Formula	Symmetry	Case	Method	Remark	Result
Cu₂MgSiSe₄ (010) [Pmn2₁] grown on Ba₄Ta₂O₉ (101̄2) [P6₃/m]	-	-	ML-r²SCAN+rVV10	this method failed a lab check	work per unit area to separate the interface into two free surfaces 0.62 J/m2
largely disordered HfPb/alumina	-	-	ML-r2SCAN meta-GGA	a learned potential made the glass	unrelaxed interfacial separation energy per unit area 1.49 J/m2
Ga4 Sb2 Si1 Te1	I4̄2m	(110) facet, from the bulk band edges	ML-r²SCAN+rVV10	-	VBM depth below vacuum 4.83 eV
MgZn2Se3	Cmc21	-	ML-r²SCAN+rVV10	-	average LTC at 300 K excluding isotope scattering, from r2SCAN Boltzmann transport calculations 11.8 W m⁻¹ K⁻¹
monolayer antimonene in contact with ruthenium (112̄0)	-	-	ML-r²SCAN+rVV10	-	unrelaxed separation energy per unit area 4.67 J/m2
Pnma CoB(210) on Fm-3m K2Te(111)	-	-	ML-r²SCAN+rVV10	this method failed a lab check	work per unit area to separate the interface into two free surfaces 0.64 J/m2
B4 Ca1 Cr1	Cmmm	Si_B	ML-HSE06 hybrid DFT	further charges may be stable	(0/+) charge transition level above the VBM 0.60 eV
B3 Be3 F4 K1 O9 Sr3	R3m	at T = 300 K	ML-r2SCAN meta-GGA	-	lattice contribution to thermal conductivity in the isotopically pure limit 1.36 W m⁻¹ K⁻¹